Surrogate-model predictions

Q: What does ML-HSE give for a N-on-Si substitution complexed with a B-on-C substitution (N_Si–B_C) in 4H-silicon carbide (remark: shallow levels aren't counted)?
A: The (-1/0) defect level above the top of the valence band is 2.71 eV.

Q: What does ML-estimated HSE give for a Te-on-O substitution complexed with a F-on-O substitution (Te_O–F_O) in hafnium dioxide [#29] (remark: shallow levels aren't counted)?
A: The (+5/+7) defect level above the top of the valence band is 0.6 eV.

Q: What does ML-estimated HSE give for a Mo-on-Ga substitution complexed with a Ge-on-Ga substitution (Mo_Ga–Ge_Ga) in wurtzite gallium(III) nitride [#186] (remark: shallow levels aren't counted)?
A: The (+3/+4) defect level above the top of the valence band is 0.3 eV.

Q: What does estimated HSE give for a Nb-on-Ga substitution complexed with a K-on-Ga substitution (Nb_Ga–K_Ga) in beta-gallia [#12] (remark: shallow levels aren't counted)?
A: The (0/+1) defect level above the top of the valence band is 0.95 eV.

Q: What does estimated HSE give for Cl in an interstitial position complexed with a S-on-O substitution (Cl_i–S_O) in bixbyite indium sesquioxide [#206] (remark: shallow levels aren't counted)?
A: The (+1/+3) defect level above the top of the valence band is 1.25 eV.

Q: What does surrogate HSE give for a Si-on-Ca substitution complexed with a Na-on-Ca substitution (Si_Ca–Na_Ca) in calcium fluoride [#225] (remark: shallow levels aren't counted)?
A: The (-2/-1) defect level above the top of the valence band is 8.81 eV.